Output of a DFT surrogate for real and hypothetical materials

ML-r2SCAN+rVV10 gives monolayer TiS3 on graphite a W<sub>ad</sub> (unrelaxed) of 0.33 J/m2.

ML-r2SCAN gives the (0001) rhombohedral Zn<sub>3</sub>Pt<sub>4</sub> surface (space group R-3, no. 148) an E<sub>vac</sub> − E<sub>F</sub> of 5.04 eV.

ML-HSE06 + SOC predicts that the junction between ZnS and Ge on a (001) Si<sub>0.25</sub>Ge<sub>0.75</sub> substrate (remark: this method failed a lab check) has a ΔE<sub>c</sub> (Ge relative to ZnS) of -0.04 eV.

ML-r2SCAN predicts that amorphous Zr45Nb35Al13Ta7 oxide (remark: a learned potential made the glass) has a dielectric constant κ (static) of 20.8.

ML-HSE06 + SOC gives In0.5Ga0.5P/AlP on AlAs(110) (remark: this method failed a lab check) a ΔE<sub>c</sub> (AlP relative to In<sub>0.5</sub>Ga<sub>0.5</sub>P) of -0.33 eV.

ML-r2SCAN with hybrid band edges predicts that a-ScO<sub>1.09</sub>N<sub>0.27</sub>/GaAs (remark: a learned potential made the glass; this method failed a lab check) has a ΔE<sub>c</sub> (Sc<sub>1</sub>O<sub>1.09</sub>N<sub>0.27</sub> relative to GaAs) of 1.57 eV.

ML-r2SCAN+rVV10 gives orthorhombic Sc<sub>2</sub>Ag<sub>3</sub>Te<sub>2</sub>Au<sub>5</sub>S<sub>5</sub> (space group Fdd2, no. 43) a bulk elastic modulus of 51.5 GPa.

ML-r2SCAN gives the (013) orthorhombic Y<sub>8</sub>Al<sub>3</sub>GaSi<sub>8</sub> surface (space group Immm, no. 71) a surface energy γ of 1.20 J/m2.